Calculated results with some random noise added

Compound  Space group  System  Functional  Binding energy of the -1 complex [eV]
θ-Al2O3  C2/m  Mg-on-Al substitution in the first coordination shell of the N_O substitutional defect  approximate HSE06  0.09